Values estimated by a neural network for possibly hypothetical materials (not simulated directly):

We ran ML-r2SCAN, quasi-harmonic to first order on monoclinic Ca6Mg23Si [P2/m, No. 10] and found that its r²SCAN orientation-averaged coefficient of linear thermal expansion at room temperature is 18.8 ppm/°C.
When orthorhombic Pb3ZnSe4 [Pmn21, No. 31] is calculated with ML-r2SCANh, the static k value is 37.3.
We ran ML-RPBE on the tetragonal V4Nb3Al9 (0 0 1) surface [P4/mmm, No. 123] and found that its ΔE_N (RPBE) is -1.32 eV.
We ran ML-r2SCAN+rVV10 on Mo(110) on a NbSi2(0001) substrate (remark: this method failed a lab check) and found that its work of separation is 5.03 J/m².
When the PdTe2–ZrS2 monolayer interface is calculated with ML-r2SCAN+rVV10, the work per unit area to rigidly separate the interface is 0.26 J/m².
When amorphous SiSrTaOx (Si:Sr:Ta = 64:19:17) is calculated with ML-HSE06 (remark: a learned potential made the glass), the estimated E_g (with band tails) is 5.19 eV.
When Ta2Se3(10-1) [P21/m]/LaAlO3(11-20) [R-3c] is calculated with ML-r2SCAN+rVV10 (remark: this method failed a lab check), the work of separation is 0.60 J/m².
When the TaB/InGaP2(001) contact is calculated with ML-r2SCAN, the energy per unit interface area is 1.49 J/m².
When the V5Si3/AlGaSb2(001) contact is calculated with ML-r2SCAN, the energy per unit interface area is 1.55 J/m².
We ran ML-HSE06 on the monoclinic Sm2Pd(SeO3)4 (1 0 0) surface [P21/c, No. 14] (from the bulk band edges) (remark: 4f levels left out) and found that its ionization potential (IP) is 7.51 eV.
We ran ML-r2SCAN+rVV10 on the monoclinic Cs2HIBrClF2 (2 2 -1) surface [C2/c, No. 15] and found that its surface energy is 0.22 J/m².
When triclinic LiCo(SeO4)F [P1, No. 1] (T = 300 K) is calculated with ML-r2SCAN+U, the κ_lat without phonon-isotope scattering is 3.13 W m-1 K-1.
We ran ML-HSE06 on orthorhombic Rb5SbS3I2 [Pnnm, No. 58] and found that its estimated band gap is 3.34 eV.
We ran an ML model of a dielectric-dependent hybrid + spin-orbit coupling on the interface of β-AlGaO3 with β-AlIn0.25Ga0.75O3, strained to β-Ga2O3 (−201) (remark: this method failed a lab check) and found that its conduction band offset ΔE_c (positive if lower in β-AlGaO3) is -0.18 eV.
When Mg9InBi2 [Cmmm] is calculated with ML-r2SCAN, the Drude plasma frequency is 5.31 eV.
We ran ML-r2SCAN on tetragonal Al4VCo3Ir11 [I4/mmm, No. 139] and found that its Drude plasma frequency is 3.36 eV.
We ran ML-r2SCAN+rVV10 on monoclinic C9H15NO7 [P21, No. 4] and found that its estimated band gap is 4.50 eV.
When CdGe6S8 [P63/mmc] is calculated with ML-HSE06, the clamped-ion dielectric permittivity ε(∞) is 7.51.
We ran ML-r2SCAN on the interchange of one Ni atom and one Fe atom in orthorhombic Fe5Ni16 [Pmma, No. 51] (charge: 0) and found that its close anti-site pair energy is 0.03 eV.
We ran ML-r2SCAN on amorphous La-Al-Sr-O-N (cation ratio La:Al:Sr = 67:23:10, N/(N+O) = 0.24) (remark: a learned potential made the glass) and found that its static dielectric constant is 23.4.
When the interface of AgTaO3 with PbSn0.25Ti0.75O3, strained to BaSn0.25Ge0.75O3 (001) is calculated with an ML model of a dielectric-dependent hybrid + spin-orbit coupling (remark: this method failed a lab check), the valence band offset ΔE_v (positive if lower in PbSn0.25Ti0.75O3) is -0.39 eV.
When boron in aluminum at 850 K is calculated with ML-r2SCAN, the GB segregation free energy is -0.76 eV.
When orthorhombic RbK2NpO5 [Immm, No. 71] is calculated with ML-r2SCAN+U, the formation energy per atom is -2.40 eV per atom.
When the tetragonal Pd4Cu3Al (0 0 1) surface [I4/mmm, No. 139] is calculated with ML-r2SCAN, the hydrogen adsorption energy calculated with the r²SCAN functional is -0.36 eV.